Approximate values from a learned model for possibly hypothetical materials.

formula & space group & system & theory & remark & result \\
\hline
amorphous Hf₀.₇₃Al₀.₁₅Mg₀.₁₂Ox & - & - & ML-r2SCAN meta-GGA & a learned potential made the glass & total dielectric constant (electronic + ionic) 17.0 \\
Sr3MgCu3 & P-3m1 & - & ML-r2SCAN meta-GGA & - & E_f -0.02 eV per atom \\
SrSn0.25Ti0.75O3/Ba0.5Ca0.5Sn0.75Ge0.25O3 on SrTiO3(001) & - & - & an ML model of a dielectric-dependent hybrid + spin-orbit coupling & this method failed a lab check & valence-band edge of SrSn₀.₂₅Ti₀.₇₅O₃ above that of Ba₀.₅Ca₀.₅Sn₀.₇₅Ge₀.₂₅O₃ 0.53 eV \\
triclinic Sr₄TiN₄ & P1̄, no. 2 & Al incorporated on the Ti sublattice & ML-r2SCAN with HSE06 band edges & further charges may be stable & transition level ε(0/-) measured from the VBM 0.68 eV \\